Machine-learning estimates, not calculations

formula, symmetry, case, theory, remark, result
4H-SiC, P63mc, Pt_Si-S_C complex, surrogate HSE06, shallow levels aren't counted, transition level below conduction band (+2/+1) 2.7 eV
monoclinic HfO2, -, O vacancy with a single Fe atom replacing Hf as its nearest neighbour, surrogate HSE06, shallow levels aren't counted, +2/+1 ionization level above the VBM 0.64 eV
diamond cubic Si, Fd-3m, nearest-neighbor pair of a Mn interstitial and substitutional Sn on the Si sublattice, ML-estimated HSE06, shallow levels aren't counted, transition level above valence band (+1/0) 1.03 eV
diamond-cubic Ge, -, B substituting for Ge with substitutional O on the Ge site as its nearest neighbour, ML-predicted HSE06, -, binding energy (positive if they attract) (Fermi level at the valence band's top) 0.59 eV
HfZrO4, Pc, "complex of a Na_Hf substitution and Ta at a Hf site, an ordered alloy", ML-HSE06, -, binding energy when E_F lies at the conduction band's bottom -1.17 eV
fluorite CeO2, -, Ga_Ce-Ni_i complex, surrogate HSE06, -, "binding energy, neutral complex from neutral partners 3 eV"
diamond, -, one Cr atom in an interstitial position with one O atom in place of a host C atom as its nearest neighbour, surrogate HSE06, shallow levels aren't counted, energy of the +2/+1 transition above the valence band top 0.52 eV
Au, -, "Cu_Au-V_Au pair, fcc", ML-predicted r2SCAN, -, energy barrier for diffusion (excluding formation) 0.48 eV
bixbyite Y2O3, -, Hf atom occupying an Y site paired with substitutional Zn on the Y sublattice, surrogate HSE06, -, binding energy for E_F pinned at the conduction band's bottom 0.27 eV
alpha-quartz SiO2, P3221, interstitial Cr next to interstitial N, surrogate HSE06, -, binding energy (positive if they attract) (Cr_i(+2) + N_i(+1) → Cr_i–N_i(+3)) -1.57 eV
tetragonal SrTiO3, -, Mg_Ti-Ni_i pair, estimated HSE06, -, fixed-charge binding energy for Mg_Ti(-2) + Ni_i(+1) → Mg_Ti–Ni_i(-1) 0.33 eV
rock-salt MgO, -, interstitial Cu as a nearest neighbour of one Cr atom in an interstitial position, estimated HSE06, shallow levels aren't counted, E(+2/+1) − E_VBM 4.37 eV
GaN, P63mc, "mobile interstitial W in charge state +6, wurtzite", ML-r2SCAN, -, hopping barrier for long-range diffusion 2.13 eV
rhombohedral LaAlO3, -, nitrogen replacing an oxygen atom next to a Sn_La substitution, ML-predicted HSE06, shallow levels aren't counted, position of the 0/-2 level above the VBM 4.12 eV
"In0.5Ga0.5As, with In and Ga in alternate (001) planes (the real alloy is mostly random)", -, "substitutional Mo on the In sublattice next to an extra, interstitial Li atom", ML-HSE06, -, "binding energy, neutral complex from neutral partners 0.07 eV"
"hafnon, HfSiO4", -, substitutional Mg on the Si site as a nearest neighbour of C at a site normally held by Hf, ML-predicted HSE06, -, binding energy (positive if they attract) (C_Hf(-4) + Mg_Si(-2) → C_Hf–Mg_Si(-6)) -1.68 eV